Surrogate-model predictions

InGaZnO4 in P2/m, 1NN complex of one Fe atom in an interstitial position with a single Mn interstitial, an ordered alloy | ML-estimated HSE06 (remark: shallow levels aren't counted) | CBM-referenced depth of ε(+2/+1): 0.7 eV
ceria (CeO2), Be on Ce's site next to a vacancy of Ce | ML-predicted HSE06 (remark: shallow levels aren't counted) | -3/-4 thermodynamic level below the CBM: 1.83 eV